Surrogate-model predictions for real and hypothetical materials

[ML-DFT (r2SCAN)] crystalline Mo3Ru/a-Al2O3 stack (remark: a learned potential made the glass; this method failed a lab check): effective work function (EWF) = 4.35 eV
[ML-DFT (r2SCAN)] Ba3Ni/a-Al2O3 stack (remark: a learned potential made the glass; this method failed a lab check): effective work function (EWF) = 3.23 eV
[ML-DFT (r2SCAN)] Ir3Al on amorphous SiO2 (remark: a learned potential made the glass; this method failed a lab check): effective work function (EWF) = 4.62 eV
[ML-DFT (r2SCAN)] Pd3Sr/a-HfO2 stack, interfacial oxygen 7 nm⁻² (remark: a learned potential made the glass; this method failed a lab check): effective work function (EWF) = 5.00 eV
[ML-DFT (r2SCAN)] Nb3Pt/a-HfO2 stack (remark: a learned potential made the glass; this method failed a lab check): effective work function (EWF) = 3.82 eV
[ML-DFT (r2SCAN)] Ga3Ba/a-HfO2 stack (remark: a learned potential made the glass; this method failed a lab check): effective work function (EWF) = 3.30 eV
[ML-DFT (r2SCAN)] TaTi/a-HfO2 stack, interfacial oxygen 7 nm⁻² (remark: a learned potential made the glass; this method failed a lab check): effective work function (EWF) = 3.71 eV
[ML-DFT (r2SCAN)] largely disordered Ca3Ir/a-ZrO2 stack, interfacial oxygen 2 nm⁻² (remark: a learned potential made the glass; this method failed a lab check): effective work function (EWF) = 3.47 eV
[ML-DFT (r2SCAN)] CuZr/a-Al2O3 stack (remark: a learned potential made the glass; this method failed a lab check): effective work function (EWF) = 3.73 eV
[ML-DFT (r2SCAN)] largely disordered VIr/a-Al2O3 stack, interfacial oxygen 4.5 nm⁻² (remark: a learned potential made the glass; this method failed a lab check): effective work function (EWF) = 4.84 eV
[ML-DFT (r2SCAN)] crystalline Ti3TaC4/a-ZrO2 stack, interfacial oxygen 2 nm⁻² (remark: a learned potential made the glass; this method failed a lab check): effective work function (EWF) = 4.00 eV
[ML-DFT (r2SCAN)] CaPb/a-HfO2 stack, interfacial oxygen 2 nm⁻² (remark: a learned potential made the glass; this method failed a lab check): effective work function (EWF) = 3.54 eV
[ML-DFT (r2SCAN)] Mo3Si/a-ZrO2 stack (remark: a learned potential made the glass; this method failed a lab check): effective work function (EWF) = 4.07 eV
[ML-DFT (r2SCAN)] Al3Ru/a-HfO2 stack (remark: a learned potential made the glass; this method failed a lab check): effective work function (EWF) = 3.47 eV
[ML-DFT (r2SCAN)] largely disordered RuFe/a-ZrO2 stack (remark: a learned potential made the glass; this method failed a lab check): effective work function (EWF) = 4.36 eV
[ML-DFT (r2SCAN)] Be/a-ZrO2 stack, interfacial oxygen 2 nm⁻² (remark: a learned potential made the glass; this method failed a lab check): effective work function (EWF) = 3.68 eV
[ML-DFT (r2SCAN)] InRe on amorphous HfO2 (remark: a learned potential made the glass; this method failed a lab check): effective work function (EWF) = 4.02 eV
[ML-DFT (r2SCAN)] largely disordered CrHf on amorphous ZrO2 with 7 O/nm² between them (remark: a learned potential made the glass; this method failed a lab check): effective work function (EWF) = 3.53 eV
[ML-DFT (r2SCAN)] crystalline MoW/a-HfO2 stack, interfacial oxygen 4.5 nm⁻² (remark: a learned potential made the glass; this method failed a lab check): effective work function (EWF) = 4.20 eV
[ML-DFT (r2SCAN)] crystalline TaVN2/a-HfO2 stack, interfacial oxygen 7 nm⁻² (remark: a learned potential made the glass; this method failed a lab check): effective work function (EWF) = 5.21 eV
[ML-DFT (r2SCAN)] Fe3Zr/a-HfO2 stack (remark: a learned potential made the glass; this method failed a lab check): effective work function (EWF) = 3.72 eV
[ML-DFT (r2SCAN)] Fe3Ru/a-Al2O3 stack (remark: a learned potential made the glass; this method failed a lab check): effective work function (EWF) = 4.46 eV
[ML-DFT (r2SCAN)] W3Zn/a-SiO2 stack (remark: a learned potential made the glass; this method failed a lab check): effective work function (EWF) = 4.10 eV
[ML-DFT (r2SCAN)] Ir3W/a-ZrO2 stack (remark: a learned potential made the glass; this method failed a lab check): effective work function (EWF) = 4.62 eV